Output of a DFT surrogate for materials that may not exist (not simulated directly)

non-crystalline Al2O3-SiO2-La2O3 (molar ratio 48.1:47.3:4.6)
functional: ML-r2SCAN+rVV10
remark: a learned potential made the glass
ΔEf: -3.17 eV per atom

non-crystalline As40S22Se21Ge17
functional: ML-r2SCAN+D3
remark: a learned potential made the glass
predicted band gap excluding tail states: 1.62 eV

AlF2 (P21/c)
functional: ML-r2SCAN+U and HSE06
ε(0): 6.23

Ta5Nb2N3 (Im-3m), N migration by the interstitial mechanism, path: the easiest
functional: ML-r2SCAN on a learned potential's paths
migration energy barrier: 1.95 eV

amorphous SiO2/HfO2 stack with an oxide layer whose cations are 50% magnesium and 50% aluminum
functional: ML-r²SCAN
remark: a learned potential made the glass; this method failed a lab check; the HfO2 is largely crystalline
ΔVt: -0.129 V

hexagonal Ti2GaC(0001) on top of t-ZrO2(001)
functional: ML-r2SCAN+rVV10 with HSE06 band edges
remark: this method failed a lab check
electron Schottky barrier: 0.67 eV

largely disordered SiIr electrode on a-Al2O3, with 7 interfacial O atoms per nm²
functional: ML-r²SCAN
remark: a learned potential made the glass
unrelaxed W_sep: 2.80 J/m^2

Mg6SiO8 (Fm-3m), O self-interstitial (O_i), under the most favorable growth conditions for the defect
functional: ML-r2SCAN with HSE06 band edges
remark: further charges may be stable
defect formation energy at mid-gap: 3.75 eV

Zr8Ga2Fe3IrPd (P-62m)
functional: ML-r²SCAN
unscreened plasma frequency: 2.33 eV

Ta2Co/GaP(001) metal-semiconductor junction
functional: ML-r2SCAN with HSE06 band edges
remark: this method failed a lab check
electron Schottky barrier: 1.17 eV

Mg3Se2Te(20-21) surface (P63/mmc)
functional: ML-r²SCAN
E_surf: 0.52 J/m^2

V3Ge/Si(001) metal-semiconductor junction
functional: ML-r²SCAN
interfacial energy γ: 0.93 J/m^2

TaCoP(210) surface (Pnma)
functional: ML-RPBE
RPBE-calculated nitrogen adsorption energy ΔE_N*: -0.83 eV

Ce3Cu3Sb4 (I-43d)
functional: ML-r²SCAN
αV/3 at room temperature: 13.5 ppm/K

cubic K2SnCl6(100) grown on hexagonal GaN(10-10)
functional: ML-r2SCAN+rVV10
remark: this method failed a lab check
interfacial work of separation: 0.40 J/m^2

Hf12Sc2Ta3Cu4Os9Au2 (Cmmm)
functional: ML-r²SCAN
predicted energy band gap: 0.00 eV

MgSe0.9375Te0.0625/In0.0625Ga0.9375Sb on InP(001)
functional: ML-HSE06 + SOC
remark: this method failed a lab check
valence band step from In0.0625Ga0.9375Sb to MgSe0.9375Te0.0625: -2.35 eV

ZrWFe (Imma)
functional: ML-r²SCAN
unscreened plasma frequency: 3.30 eV

non-crystalline B2O3-MgO-Al2O3 (molar ratio 53.7:37.4:8.9)
functional: ML-r²SCAN
remark: a learned potential made the glass
ε(0): 5.43

HoVB4 (P6/mmm)
functional: ML-r²SCAN
room-temperature resistivity: 11.0 μΩ-cm

β-(Al0.75In0.25)2O3/β-(Al0.25Ga0.75)2O3 heterostructure, (001) orientation, at the in-plane lattice constant of β-Al0.5Ga1.5O3
functional: an ML model of a dielectric-dependent hybrid + SOC
remark: this method failed a lab check
conduction band step from β-Al1.5In0.5O3 to β-Al0.5Ga1.5O3: -0.37 eV

ordered Ba0.125Sr0.875O (I4/mcm)
functional: ML-r²SCAN
bulk modulus B: 87 GPa

CaHf0.25Ti0.75O3/La0.5Bi0.5AlO3 on SrTiO3(001)
functional: an ML model of a dielectric-dependent hybrid + SOC
remark: this method failed a lab check
conduction band step from CaHf0.25Ti0.75O3 to La0.5Bi0.5AlO3: 0.43 eV

MgSc electrode on a-SiO2
functional: ML-r²SCAN
remark: a learned potential made the glass; this method failed a lab check
effective workfunction Φ_eff: 3.34 eV